Re(0001) on BN(0001) (layered boron nitride structure) by ML-r2SCAN+rVV10 (remark: this method failed a lab check) => W_sep 0.62 J m⁻²
SrMoO4(112)–Cu(001) interface by ML-r2SCAN+rVV10 (remark: this method failed a lab check) => W_sep 0.78 J m⁻²
BaO-terminated BaZrO3(001)–Hf(0001) interface by ML-r2SCAN+rVV10 (remark: this method failed a lab check) => W_sep 1.23 J m⁻²
V2O5(001)–Sn(100) interface by ML-r2SCAN+rVV10 (remark: this method failed a lab check) => W_sep 0.69 J m⁻²
RuB2(110)–Co(0001) interface by ML-r2SCAN+rVV10 (remark: this method failed a lab check) => W_sep 4.26 J m⁻²
YVO4(110)–NiAl(110) interface by ML-r2SCAN+rVV10 (remark: this method failed a lab check) => W_sep 0.79 J m⁻²
Sn(100) on RuB2(110) (ruthenium diboride structure) by ML-r2SCAN+rVV10 (remark: this method failed a lab check) => W_sep 1.85 J m⁻²
Bi(0001) on Pd2Si(10−11) (Fe2P structure) by ML-r2SCAN+rVV10 (remark: this method failed a lab check) => W_sep 1.13 J m⁻²
MgF2(110)–Pd(001) interface by ML-r2SCAN+rVV10 (remark: this method failed a lab check) => W_sep 0.64 J m⁻²
MgAl2O4(001)–NiAl(110) interface by ML-r2SCAN+rVV10 (remark: this method failed a lab check) => W_sep 0.65 J m⁻²
VN(110)–Ni(001) interface by ML-r2SCAN+rVV10 (remark: this method failed a lab check) => W_sep 3.91 J m⁻²
MoO2(010)–CoAl(110) interface by ML-r2SCAN+rVV10 (remark: this method failed a lab check) => W_sep 2.00 J m⁻²
MoSi-terminated Mo3Si(001)–Mg(0001) interface by ML-r2SCAN+rVV10 (remark: this method failed a lab check) => W_sep 2.35 J m⁻²
Y2SiO5(−111)–Pb(001) interface by ML-r2SCAN+rVV10 (remark: this method failed a lab check) => W_sep 0.52 J m⁻²
Ag(111) on ZrO2-ended BaZrO3(001) (cubic perovskite structure) by ML-r2SCAN+rVV10 (remark: this method failed a lab check) => W_sep 0.83 J m⁻²
Al-terminated Nb2AlC(0001)–Rh(111) interface by ML-r2SCAN+rVV10 (remark: this method failed a lab check) => W_sep 5.10 J m⁻²